Approximate values from a learned model (not first-principles results)

We ran ML-r2SCAN+rVV10 with HSE06 band edges on orthorhombic MgSiN2 (120)/orthorhombic Ca2SnO4 (010) and found that its barrier height for holes going from MgSiN2 to Ca2SnO4 is 1.31 eV.
When pyrochlore-type La2Zr2O7 (110)/orthorhombic perovskite LaCrO3 (100) is calculated with ML-r2SCAN+rVV10 with HSE06 band edges, the barrier height for holes going from La2Zr2O7 to LaCrO3 is -0.57 eV.
When tetragonal AgAlSe2 (110)/orthorhombic YCuS2 (001) is calculated with ML-r2SCAN+rVV10 with HSE06 band edges, the barrier height for holes going from AgAlSe2 to YCuS2 is 0.25 eV.
When F-43m BP(110) on P6322 BaAl2O4(10-10), fit 2 is calculated with ML-r2SCAN+rVV10 with HSE06 band edges, the barrier height for holes going from BP to BaAl2O4 is 2.88 eV.
When tetragonal Cu2WS4 (001)/chalcopyrite CuInTe2 (001) is calculated with ML-r2SCAN+rVV10 with HSE06 band edges, the barrier height for holes going from Cu2WS4 to CuInTe2 is -0.82 eV.
When orthorhombic CaCl2 (010)/monoclinic Zn2V2O7 (110) is calculated with ML-r2SCAN+rVV10 with HSE06 band edges, the barrier height for holes going from CaCl2 to Zn2V2O7 is 0.36 eV.
We ran ML-r2SCAN+rVV10 with HSE06 band edges on tetragonal Cu2S (101)/cubic HfO2 (111), coincidence cell 2 and found that its barrier height for holes going from Cu2S to HfO2 is 2.62 eV.
When NaCl-type KI (100)/rhombohedral KHoS2 (0001) is calculated with ML-r2SCAN+rVV10 with HSE06 band edges (remark: 4f levels left out), the barrier height for holes going from KI to KHoS2 is -1.58 eV.
We ran ML-r2SCAN+rVV10 with HSE06 band edges on I4/mmm Th2N2Te(101) on P21/m In6S7(001) and found that its barrier height for holes going from Th2N2Te to In6S7 is 0.42 eV.
We ran ML-r2SCAN+rVV10 with HSE06 band edges on Pbam Bi2Al4O9(100) on P63/mmc MoSe2(0001) and found that its barrier height for holes going from Bi2Al4O9 to MoSe2 is -0.36 eV.
When trigonal CaMg2Sb2 (0001)/orthorhombic AlGaN2 (010) [wurtzite (10-10)], coincidence cell 2 is calculated with ML-r2SCAN+rVV10 with HSE06 band edges, the barrier height for holes going from CaMg2Sb2 to AlGaN2 is 2.09 eV.
When orthorhombic GeAsSe (001)/trigonal AgScSe2 (10-14) is calculated with ML-r2SCAN+rVV10 with HSE06 band edges, the barrier height for holes going from GeAsSe to AgScSe2 is -1.17 eV.
We ran ML-r2SCAN+rVV10 with HSE06 band edges on orthorhombic InS (010)/cubic Si (110) and found that its barrier height for holes going from InS to Si is -0.57 eV.
When tetragonal Bi2O2Se (101)/wurtzite-stannite Cu2MgSiS4 (010) is calculated with ML-r2SCAN+rVV10 with HSE06 band edges, the barrier height for holes going from Bi2O2Se to Cu2MgSiS4 is 0.51 eV.
When orthorhombic Sb2Se3 (100)/orthorhombic MgB7 (011) is calculated with ML-r2SCAN+rVV10 with HSE06 band edges, the barrier height for holes going from Sb2Se3 to MgB7 is -0.04 eV.
We ran ML-r2SCAN+rVV10 with HSE06 band edges on Pmc21 ScAlN2(010) [wurtzite (10-10)] on R-3c AlF3(10-11), fit 2 and found that its barrier height for holes going from ScAlN2 to AlF3 is 5.52 eV.
We ran ML-r2SCAN+rVV10 with HSE06 band edges on rhombohedral RbErO2 (10-14)/rhombohedral KBrO3 (11-20) (remark: 4f levels left out) and found that its barrier height for holes going from RbErO2 to KBrO3 is 1.94 eV.
When monoclinic Sb2AsS2 (20-1)/cubic Si (111) is calculated with ML-r2SCAN+rVV10 with HSE06 band edges, the barrier height for holes going from Sb2AsS2 to Si is 0.43 eV.
We ran ML-r2SCAN+rVV10 with HSE06 band edges on SiO2 (100) [P41212]/cubic BP (110) and found that its barrier height for holes going from SiO2 to BP is -3.40 eV.
When orthorhombic RuSb2 (101)/pyrite-type PtAs2 (100) is calculated with ML-r2SCAN+rVV10 with HSE06 band edges, the barrier height for holes going from RuSb2 to PtAs2 is 0.15 eV.
We ran ML-r2SCAN+rVV10 with HSE06 band edges on rhombohedral Ba2NF (0001)/cubic PbTe (110) and found that its barrier height for holes going from Ba2NF to PbTe is 0.41 eV.
We ran ML-r2SCAN+rVV10 with HSE06 band edges on trigonal Mg3Sb2 (01-11)/rhombohedral LiRhO2 (0001) and found that its barrier height for holes going from Mg3Sb2 to LiRhO2 is 2.49 eV.
When P63/mmc SrIn2P2(10-10) on Fd-3m MgRh2O4(110) is calculated with ML-r2SCAN+rVV10 with HSE06 band edges, the barrier height for holes going from SrIn2P2 to MgRh2O4 is 1.79 eV.
We ran ML-r2SCAN+rVV10 with HSE06 band edges on cubic Cs2TeCl6 (110)/orthorhombic MoO3 (100) and found that its barrier height for holes going from Cs2TeCl6 to MoO3 is 2.40 eV.